Output of a DFT surrogate for possibly hypothetical materials (not first-principles results).

Y16W15O44(SbO4) (space group P-1), (112) surface by ML-r2SCAN+U → γ_surf 1.51 J/m2
MoUB4 (space group Pbam) by ML-r2SCAN → estimated bandgap 0.00 eV